Estimates, from a fitted model

# ML-estimated band-gap energy [eV]; ML-estimated thermal conductivity [W/(m K)]; ML-estimated static permittivity; ML-estimated highest optical phonon frequency [cm⁻¹]
As2 Ce8 S15 = 2.11, 1.09, 17, 342
SnIn2S4 = 1.56, 1.00, 36, 317
In₀.₁₄Ga₀.₈₆As₀.₁P₀.₉ = 2.15, 12.2, 12, 381
Ba2 O6 Os1 Tb1 = 1.31, 3.06, 22, 778
CsGe2SbS6 [P21] = 2.60, 0.72, 14, 455
Ba1 Ge2 Sb2 = 0.47, 1.95, 26, 203
Nd3Al5O12 [Ia-3d] = 5.94, 8.9, 11, 859
Bi1 O5 P1 Zn1 = 3.68, 1.60, 16, 1100